Learned estimates of DFT results for known or invented materials (not first-principles results):

Calculations on the junction between InxGa1−xP (x = 0.5) and AlxGa1−xAs (x = 0.875), coherently strained to (001)-oriented InP with ML-HSE06 with spin–orbit coupling yield an estimated second layer's gap of 1.62 eV.
With ML-HSE06 with spin–orbit coupling, we obtain for the junction between AlAs and In0.3125Al0.5625Ga0.125P, coherently strained to (001)-oriented GaAs an estimated second layer's gap of 2.08 eV.